## V3Pt on AlGaN2(0001)
ML-r2SCAN results
γ_int: 1.01 J/m²

## La₅Si₃/InGaAs₂(110)
ML-r2SCAN results
γ_int: -1.46 J/m²

## PdH/O-terminated diamond(100)
ML-r2SCAN results
γ_int: -2.23 J/m²

## ScNi₂/InAs(110)
ML-r2SCAN results
γ_int: 0.20 J/m²

## PtGa2 on AlGaSb2(001)
ML-r2SCAN results
γ_int: 0.58 J/m²

## PtAl₂/diamond(111)
ML-r2SCAN results
γ_int: 3.43 J/m²

## AuIn₂/GaN(0001)
ML-r2SCAN results
γ_int: 1.56 J/m²

## LaIr2 on SiGe(001)
ML-r2SCAN results
γ_int: -0.12 J/m²

## Ta₂AlC/c-BN(110)
ML-r2SCAN results
γ_int: 3.00 J/m²

## RhGa on Ge(111)
ML-r2SCAN results
γ_int: 0.69 J/m²

## Hf3Ge2 on ZnSe(110)
ML-r2SCAN results
γ_int: 0.45 J/m²

## CrB/AlSb(001)
ML-r2SCAN results
γ_int: 1.90 J/m²

## Zr/4H-SiC(0001̄)
ML-r2SCAN results
γ_int: -0.69 J/m²

## Er₃Si₅/O-terminated diamond(111)
ML-r2SCAN results
γ_int: -6.01 J/m²

## Ni₂Si/ZnTe(001)
ML-r2SCAN results
γ_int: 1.59 J/m²

## La₄Rh₃/ZnO(101̄0)
ML-r2SCAN results
γ_int: -3.36 J/m²

## LaIr₂/ZnTe(110)
ML-r2SCAN results
γ_int: 0.06 J/m²

## NbGa3 on BAs(110)
ML-r2SCAN results
γ_int: 1.47 J/m²

## Nb₃Sb/InGaP₂(001)
ML-r2SCAN results
γ_int: 0.17 J/m²

## NbIr on AlSb(110)
ML-r2SCAN results
γ_int: 0.69 J/m²

## ErAs/4H-SiC(0001̄)
ML-r2SCAN results
γ_int: 2.30 J/m²

## ZrNi2Si2 on H-terminated diamond(001)
ML-r2SCAN results
γ_int: 2.18 J/m²

## ZrCr₂/diamond(111)
ML-r2SCAN results
γ_int: 2.71 J/m²

## ScCu/Si(100), with interfacial Y
ML-r2SCAN results
γ_int: -0.57 J/m²